compound  symmetry  system  theory  result
rhombohedral GaGeLiO4  R-3  temperature: 300  ML-r²SCAN  mean lattice thermal conductivity with one isotope of each element at 300 K by the Boltzmann equation in r2SCAN 7.3 W/(m K)
face-centered cubic Pd  -  isolated Ga solute atom  ML-r²SCAN  heat of solution from its element -2.02 eV